Estimates for ideal, clean interfaces

1. I-42d CuAlS2(110) deposited on F-43m TiNiSn(110): ML-estimated r2SCAN+rVV10 work of interfacial separation 1.62 J m⁻²
2. VC(110)/Au(001) interface: ML-estimated r2SCAN+rVV10 (remark: this method has passed no lab check, and failed one on pairs that react) work of separation (WoS) 2.85 J m⁻²
3. I4/mmm MoSi2(001) deposited on Cmcm V2B3(010): ML-estimated r2SCAN+rVV10 work of interfacial separation 4.42 J m⁻²
4. Pm-3n V3Sb(111) deposited on P-3m1 Zr5Te6(10-10): ML-estimated r2SCAN+rVV10 work of interfacial separation 2.5 J m⁻²
5. Fm-3m YH2(111) deposited on P6/mmm YSi2(10-11): ML-estimated r2SCAN+rVV10 work of interfacial separation 1.38 J m⁻²
6. P6/mmm ThNi2(0001) deposited on Fm-3m Fe3Al(111): ML-estimated r2SCAN+rVV10 work of interfacial separation 5.01 J m⁻²
7. I4_1/amd TiO2(112) deposited on Fm-3m LaN(100): ML-estimated r2SCAN+rVV10 work of interfacial separation 1.17 J m⁻²
8. Fm-3m Al(110) deposited on Fm-3m Ca(110): ML-estimated r2SCAN+rVV10 work of interfacial separation 1.74 J m⁻²
9. P6322 Ni3N(0001) on Fddd TiSi2(001): ML-estimated r2SCAN+rVV10 work of interfacial separation 4.93 J m⁻²
10. Fm-3m Ac(111) deposited on R-3m CdCN2(01-12): ML-estimated r2SCAN+rVV10 (remark: this method failed a lab check: work of separation) work of interfacial separation 1.26 J m⁻²
11. Im-3m Mo(110) on P63/mmc AlTi4N3(0001): ML-estimated r2SCAN+rVV10 work of interfacial separation 5.78 J m⁻²
12. P4_2/n Zr3Si(100) deposited on Fdd2 Y3Ge5(011): ML-estimated r2SCAN+rVV10 work of interfacial separation 3.16 J m⁻²
13. Pbcn Mo2C(101) deposited on Pm-3m ScAl3(110): ML-estimated r2SCAN+rVV10 work of interfacial separation 4 J m⁻²
14. I4/mcm W2B(101) deposited on Ibam V6Si5(011): ML-estimated r2SCAN+rVV10 work of interfacial separation 4.79 J m⁻²
15. rutile-structured GeO2(110)/Ta(110) interface: ML-estimated r2SCAN+rVV10 (remark: this method failed a lab check: a work of adhesion's change between two substrates) work of separation (WoS) 2.54 J m⁻²
16. P-3m1 Er2O2Se(01-11) deposited on P4_2/nmc ZrO2(001): ML-estimated r2SCAN+rVV10 work of interfacial separation 1.26 J m⁻²
17. Ima2 Ba2In2O5(100) on Ibam SiSe2(110): ML-estimated r2SCAN+rVV10 work of interfacial separation 0.52 J m⁻²
18. C2/c ZrMo2O8(20-1) deposited on Pmn2_1 Cu2CdSiSe4(010): ML-estimated r2SCAN+rVV10 work of interfacial separation 0.52 J m⁻²
19. Fd-3m YNi2(111) deposited on I4/mcm V5Si3(110): ML-estimated r2SCAN+rVV10 work of interfacial separation 3.9 J m⁻²
20. Fd-3m NdMg2(110) on P4/mbm Mo3B2(201): ML-estimated r2SCAN+rVV10 work of interfacial separation 3.16 J m⁻²
21. Cmc2_1 Zn2PN3(100) deposited on Pmc2_1 AlGaN2(100) [wurtzite (11-20)]: ML-estimated r2SCAN+rVV10 work of interfacial separation 4.06 J m⁻²
22. Fm-3m Ag(111) deposited on P4/nmm PbClF(001): ML-estimated r2SCAN+rVV10 (remark: this method failed a lab check: work of separation) work of interfacial separation 0.41 J m⁻²
23. P6_3/mmc Ta2GaC(0001) deposited on Cmcm SrSn(001): ML-estimated r2SCAN+rVV10 work of interfacial separation 2.13 J m⁻²
24. P6_3/mmc La(0001) deposited on I4/mmm NbPd3(001): ML-estimated r2SCAN+rVV10 work of interfacial separation 3.04 J m⁻²